BiSc₃O₈S₂Cl in P-1; ML-r²SCAN+rVV10; estimated aV (lowest direct gap): -1.33 eV
Ca₃BaSi₁₀O₆P₁₂ in P1; ML-r²SCAN; estimated aV (lowest direct gap): 1.12 eV
HfBeLi₆F₁₂ in I4₁/amd; ML-r²SCAN; estimated aV (lowest direct gap): -1.44 eV
NbLaMg₂O₆ in Cmmm; ML-r²SCAN; estimated aV (lowest direct gap): -1.04 eV
C₁₄H₂₈N₂O₁₂Mg in P-1; ML-r²SCAN+rVV10; estimated aV (lowest direct gap): 0.69 eV
Sr₃Ge₂P₄ in P2₁/c; ML-r²SCAN+rVV10; estimated aV (lowest direct gap): 2.05 eV
Hg₃AsO₄Cl in P2₁3; ML-r²SCAN; estimated aV (lowest direct gap): -2.78 eV
LiKBr₂ in C2/c; ML-r²SCAN+rVV10; estimated aV (lowest direct gap): -3.08 eV
C₂H₈NKO₆P₂ in P-1; ML-r²SCAN+rVV10; estimated aV (lowest direct gap): -3.76 eV
NiMgCaF₆ in P-31c; ML-r²SCAN+U; estimated aV (lowest direct gap): -0.85 eV
PdFeY₂O₆ in R-3; ML-r²SCAN+U; estimated aV (lowest direct gap): 0.27 eV
Mg₂AsO₅H in Pnma; ML-r²SCAN; estimated aV (lowest direct gap): -2.62 eV
CuNa₃F₆ in Ia-3; ML-r²SCAN+U; estimated aV (lowest direct gap): -0.42 eV
PaK₂F₇ in C2/c; ML-r²SCAN; estimated aV (lowest direct gap): -0.30 eV
Bi₂ZnTe₄ in R-3m; ML-r²SCAN+rVV10; estimated aV (lowest direct gap): 3.62 eV
CdSbBO5 in C2/c; ML-r²SCAN; estimated aV (lowest direct gap): -8.67 eV
BaGeTiSe₅ in C2/c; ML-r²SCAN+U; estimated aV (lowest direct gap): 1.29 eV
AlBeSc₃S₇ in P6₃; ML-r²SCAN; estimated aV (lowest direct gap): 1.86 eV
AgY₂S₃Cl₃O₉ in P2₁/m; ML-r²SCAN+rVV10; estimated aV (lowest direct gap): 0.48 eV
Cu₁₈Cd₅Cs₃I₂₆ in P4/m; ML-r²SCAN+rVV10; estimated aV (lowest direct gap): -0.26 eV
Al2As4S13 in P-1; ML-r²SCAN+rVV10; estimated aV (lowest direct gap): 0.69 eV
Ca3W5O4(NiO3)4 in P1; ML-r²SCAN+U; estimated aV (lowest direct gap): 0.54 eV
C₁₆H₁₂Cl₂HfN₈ in P-1; ML-r²SCAN+rVV10; estimated aV (lowest direct gap): 0.86 eV
SbO₅As in P2₁2₁2₁; ML-r²SCAN; estimated aV (lowest direct gap): -6.71 eV